These calculated values have been blurred a little, so none is exact.

The migration barrier along [0 0 1] for vacancy-assisted diffusion of substitutional Y on Hf sites in HfO2 (#14, monoclinic, -5 charge state) (remark: The guest and the vacancy have formal charges of one sign, so they may repel, and be kept together only by the definition), according to approximate HSE06, is about 2.81 eV.
We consider Pd_i diffusion in CdTe (#216, zinc-blende, neutral), for which the approximate r²SCAN migration barrier for 3D percolation is about 0.34 eV.
Approximate r²SCAN | P migration by the vacancy mechanism in InGaAs2 (P-4m2, ordered zinc-blende, on As's site, paired with a vacancy of As, charge +1) | migration barrier within the (0 0 1) plane | 2.45 eV
Q: What is the approximate r²SCAN migration barrier along [0 0 1] for Ni_i diffusion in ZrSiO4 (#141, zircon-type, +2 charge state, unpaired electrons: 2)? A: 0.47 eV.
Checked the approximate HSE06 migration barrier for 3D percolation for Al migration by the interstitial mechanism in GaP (F-43m, zinc-blende, charge +1) and got 1.3 eV.
Q: What is the approximate r²SCAN migration barrier for 3D percolation for Au_i diffusion in In2O3 (#206, bixbyite, +3 charge state)? A: about 1.8 eV.
